cubic RaSr₂Ti₁₂Cu₉O₃₆ (Im3̄) by ML-HSE06 -> optical permittivity ε_opt 5.88